# Learned estimates of DFT results for possibly hypothetical materials

| Formula | Symmetry | Functional | Estimated energy band gap [eV] |
|---|---|---|---|
| Au<sub>2</sub>Ag<sub>3</sub>Ni<sub>10</sub>Ba<sub>20</sub> | Cm, no. 8 | ML-DFT-r2SCAN | 0.00 |